Estimated by a model fitted to DFT

* rhombohedral SrCN<sub>2</sub>(01-12) deposited on rhombohedral KErS<sub>2</sub>(10-14): ML-r²SCAN+rVV10 work of separation 0.7 J/m²
* tetragonal MnIr(110) deposited on orthorhombic Ti<sub>3</sub>B<sub>4</sub>(001): ML-r²SCAN+rVV10 work of separation 4.02 J/m²
* rhombohedral Ti<sub>5</sub>Al<sub>2</sub>C<sub>3</sub>(0001) deposited on tetragonal MnIr(101): ML-r²SCAN+rVV10 work of separation 4.66 J/m²
* Pm-3m HoRh(111) on P63/mcm Ti5Si3(0001): ML-r²SCAN+rVV10 work of separation 3.89 J/m²
* cubic YZn(100) deposited on orthorhombic PdGe(101): ML-r²SCAN+rVV10 work of separation 3.13 J/m²
* cubic ZnAl<sub>2</sub>O<sub>4</sub>(100) deposited on tetragonal Sr<sub>2</sub>TiO<sub>4</sub>(001): ML-r²SCAN+rVV10 work of separation 1.8 J/m²
* Pm-3m NbRh3(100) on I4/mmm PbF4(001): ML-r²SCAN+rVV10 (remark: this method failed a lab check: work of separation) work of separation 3.61 J/m²
* interface between Bi(0001) and Al-terminated Ta<sub>2</sub>AlC(0001) (211 MAX structure): ML-r²SCAN+rVV10 (remark: this method has passed no lab check, and failed one on pairs that react) work of separation 1.04 J/m²
* rhombohedral Ni<sub>3</sub>S<sub>2</sub>(01-12) deposited on orthorhombic Cr<sub>3</sub>C<sub>2</sub>(001): ML-r²SCAN+rVV10 work of separation 3.79 J/m²
* hexagonal WSe<sub>2</sub>(0001) deposited on trigonal MgBe<sub>2</sub>N<sub>2</sub>(10-11): ML-r²SCAN+rVV10 work of separation 0.44 J/m²
* hexagonal VP(10-10) deposited on SiC(111)B (F-43m): ML-r²SCAN+rVV10 (remark: this method failed a lab check: work of separation) work of separation 2.38 J/m²
* tetragonal FeNi(100) deposited on orthorhombic AlGaN<sub>2</sub>(100) [wurtzite (11-20)]: ML-r²SCAN+rVV10 (remark: this method failed a lab check: work of separation) work of separation 2.27 J/m²
* cubic AcH<sub>2</sub>(110) deposited on monoclinic Al<sub>2</sub>O<sub>3</sub>(100): ML-r²SCAN+rVV10 (remark: this method failed a lab check: work of separation) work of separation 0.8 J/m²
* body-centered cubic Ra(110) deposited on tetragonal CuGaS<sub>2</sub>(110): ML-r²SCAN+rVV10 (remark: this method failed a lab check: work of separation) work of separation 1.54 J/m²
* trigonal Ta<sub>2</sub>C(10-10) deposited on fcc Cu(110): ML-r²SCAN+rVV10 work of separation 3.93 J/m²
* cubic Fe(110) deposited on cubic ZrO<sub>2</sub>(110): ML-r²SCAN+rVV10 (remark: this method failed a lab check: work of separation) work of separation 1.79 J/m²
* CsCl-type YAg(110) deposited on orthorhombic RuB<sub>2</sub>(100): ML-r²SCAN+rVV10 work of separation 3.23 J/m²
* tetragonal RbN<sub>3</sub>(112) deposited on zircon-type HfSiO<sub>4</sub>(110): ML-r²SCAN+rVV10 work of separation 0.61 J/m²
* P6/mmm LaGa2(10-12) on P63/mcm Y5Si3(10-10): ML-r²SCAN+rVV10 work of separation 2.21 J/m²
* cubic Co<sub>2</sub>MnSi(111) deposited on face-centered cubic Rh(100): ML-r²SCAN+rVV10 work of separation 4.96 J/m²
* orthorhombic Ru<sub>5</sub>Si<sub>3</sub>(110) deposited on tetragonal Y<sub>2</sub>BiO<sub>2</sub>(001): ML-r²SCAN+rVV10 work of separation 3.21 J/m²
* orthorhombic SnS(100) deposited on tetragonal Ga<sub>2</sub>AsP(100) [zincblende (110)]: ML-r²SCAN+rVV10 work of separation 0.38 J/m²
* C2/m NbSb2(001) on Pbcn V2C(111): ML-r²SCAN+rVV10 work of separation 3.44 J/m²
* Pm-3m FeNi3(111) on P6322 BaAl2O4(0001): ML-r²SCAN+rVV10 (remark: this method failed a lab check: work of separation) work of separation 1.66 J/m²